Calculated results with some random noise added

Compound, Symmetry, Case, Method, Remark, Result
bixbyite scandium oxide, -, silicon–vacancy complex (Si_{Sc}–V_{O}), approximate HSE, -, pairing energy for neutral defects (isolated defects minus complex) 0.53 eV
germanium dioxide, "P3121, no. 152", "vacancy-mediated sulfur diffusion on the oxygen sublattice, α-quartz, q = +2", approximate HSE, -, E_m along [0 0 1] 2.9 eV
h-BN, P63/mmc, Mg on B's site next to Si on B's site, approximate HSE, the host may rearrange around Mg_B–Si_B(-2), pairing energy for Mg_{B}^{-} + Si_{B}^{-} ⇌ (Mg_{B}-Si_{B})^{2-} (isolated defects minus complex) 0.66 eV
zinc-blende InP, F-43m, S on P's site next to Si on In's site, approximate HSE, -, pairing energy for S_{P}^{+} + Si_{In}^{+} + e⁻ ⇌ (S_{P}-Si_{In})^{+} (isolated defects minus complex) -0.44 eV
monoclinic hafnium oxide, -, nitrogen–scandium complex (N_{O}–Sc_{Hf}), approximate HSE, the host may rearrange around N_O(+3), pairing energy for N_{O}^{3+} + Sc_{Hf}^{-} ⇌ (N_{O}-Sc_{Hf})^{2+} (isolated defects minus complex) 1.67 eV
germanium, "Fd-3m, no. 227", "vacancy-mediated boron diffusion on the germanium sublattice, diamond-cubic, q = -1", approximate r²SCAN, "At the lowest form or the saddle a carrier is only weakly bound, and spreads over much of the supercell", barrier to long-range migration in three dimensions 2.1 eV
wurtzite GaN, P63mc, C on Ga's site next to In on Ga's site, approximate HSE, -, pairing energy for neutral defects (isolated defects minus complex) -0.08 eV
4H-SiC, P63mc, B on C's site next to a vacancy of C, approximate HSE, -, pairing energy for B_{C}^{-} + V_{C}^{0} ⇌ (B_{C}-V_{C})^{-} (isolated defects minus complex) 0.44 eV
β-gallium oxide, -, fluorine–tin complex (F_{O}–Sn_{Ga}), approximate HSE, -, (2+/0) thermodynamic transition level above the valence band edge 4.09 eV
m-zirconia, -, chlorine–magnesium complex (Cl_{O}–Mg_{Zr}), approximate HSE, the host may rearrange around Cl_O(+3), pairing energy for Cl_{O}^{3+} + Mg_{Zr}^{0} ⇌ (Cl_{O}-Mg_{Zr})^{3+} (isolated defects minus complex) 1.62 eV
α-alumina, "R-3c, no. 167", carbon replacing oxygen, approximate HSE, -, (3+/2+) thermodynamic transition level above the valence band edge 2.29 eV
2H-tungsten disulfide, -, vacancy–vacancy complex (V_{S}–V_{W}), approximate HSE, -, pairing energy for V_{S}^{0} + V_{W}^{2-} ⇌ (V_{S}-V_{W})^{2-} (isolated defects minus complex) 2.32 eV
wurtzite zinc oxide, -, chlorine–sodium complex (Cl_{O}–Na_{Zn}), approximate HSE, a level of Na_Zn may be missing, pairing energy for Cl_{O}^{+} + Na_{Zn}^{-} ⇌ (Cl_{O}-Na_{Zn})^{0} (isolated defects minus complex) 1.16 eV
IGZO, "P2/m, no. 10", "zinc–vacancy complex (Zn_{Ga}–V_{O}), ordered alloy structure", approximate HSE, -, (+/-) thermodynamic transition level above the valence band edge 2.68 eV
zinc-blende SiGe, F-43m, "B on Si's site next to Sb on Si's site, an ordered alloy", approximate HSE, B_Si(-1) can rearrange into a lower defect, pairing energy for B_{Si}^{-} + Sb_{Si}^{+} ⇌ (B_{Si}-Sb_{Si})^{0} (isolated defects minus complex) 0.04 eV
silicon-I, -, boron–boron complex (B_{Si}–B_{Si}), approximate HSE, -, pairing energy for B_{Si}^{-} + B_{Si}^{-} + 2 h⁺ ⇌ (B_{Si}-B_{Si})^{0} (isolated defects minus complex) -0.71 eV